These calculated values have been blurred a little, so none is exact.

If approximate r2SCAN+rVV10 is used for rhombohedral Ba₂NF(0001) deposited on orthorhombic germanium selenide (100), the resulting work of separation is about 0.1 J/m².
The approximate HSE06 hybrid DFT prediction for the binding energy (positive if they attract) (between neutral defects) of the vacancy-vacancy pair (V_O–V_Sc) in cubic Sc₂O₃ (Ia-3, #206) is about 6.01 eV.
Next is the silicon-silicon pair (Si_Al–Si_Al) in AlN, where approximate r2SCAN meta-GGA puts the binding energy (positive if they attract) (Si_Al(-1) + Si_Al(+1) → Si_Al–Si_Al(0)) at 0.57 eV.
Within the approximate HSE06 hybrid DFT approximation, the segregation energy (from the interior of InP) for Mg in place of Ga or In at the interface of In0.5Ga0.5As on InP(001) (1.43×10¹⁴ per cm²) takes the value -0.09 eV.
The approximate r2SCAN meta-GGA result for the unrelaxed work of separation of crystalline W₃VC₄/a-HfO₂, with 2 O/nm² at the interface (remark: a learned potential made the glass) is about 2.66 J/m².
For Al for Si in plane 2 (site 2, with 1 Ti, 2 Ge and 2 Si as neighbours) at a contact of amorphous Ti0.50(Si,Ge)0.50 on Si0.5Ge0.5, sample 2, approximate HSE06 with spin–orbit coupling gives the shift of the electron barrier as 0.2 eV.
Based on approximate r2SCAN meta-GGA, the top of the highest hop in which the guest moves for Zr migration by the vacancy mechanism in In2O3 (Ia-3, bixbyite, on In's site, paired with a vacancy of In, charge -2) is estimated at 2.7 eV.
Property: segregation energy (from the interior of Ge); system: Cu as an interstitial at the interface of Si0.5Ge0.5 on Ge(001) (1.55×10¹⁴ per cm²) (remark: another sort of site lies lower; the alloy is an ordered stand-in); approximate HSE06 hybrid DFT value: about -0.3 eV.
The value we adopt for the approximate HSE06 hybrid DFT migration barrier (along [0 0 1]) of vacancy-mediated tin diffusion on the germanium sublattice in rutile GeO₂ (P4₂/mnm, #136, net charge -4) is 3.12 eV.
When sulfur occupying the arsenic site at the boundary between the Al₀.₂₅Ga₀.₇₅As layer and the underlying GaAs(001) (1.56×10¹⁴ cm⁻²) is treated with approximate HSE06 hybrid DFT, the segregation energy (from the interior of Al0.25Ga0.75As) is about 0.0 eV.
Result for the fcc palladium(111)/rhombohedral RbErS₂(10-14) contact (remark: this method failed a lab check: a barrier's change between two metals on one substrate; 4f levels left out), approximate r2SCAN+rVV10 with HSE06 band edges level, hole barrier: about 1.93 eV.
We report the approximate PBE0 binding energy (positive if they attract) (F_O(+1) + N_O(+3) → F_O–N_O(+4)) for the fluorine-nitrogen pair (F_O–N_O) in monoclinic ZnGaInO₄ (P2/m, #10, alloy with ordered site occupancy) (remark: F_O–N_O(+4) may not be converged; the host may rearrange around N_O(+3); N_O(+3) may not be converged) as about -2.10 eV.
